Calculated results with some random noise added

compound & symmetry & system & theory & remark & result \\
\hline
monoclinic hafnia & P21/c & Ca_{Hf}–La_{Hf} & approximate hybrid DFT (HSE06) & - & binding energy (positive if they attract) (Ca_Hf(-2) + La_Hf(-1) → Ca_Hf–La_Hf(-3)) -0.32 eV \\
alpha-aluminum oxide & - & C_{Al}–Y_{Al} & approximate hybrid DFT (HSE06) & C_Al–Y_Al(-4) has rearranged away from the named sites; the host may rearrange around C_Al–Y_Al(-4); the host may rearrange around C_Al(-3) & binding energy (positive if they attract) (C_Al(-3) + Y_Al(0) + e⁻ → C_Al–Y_Al(-4)) 2.63 eV \\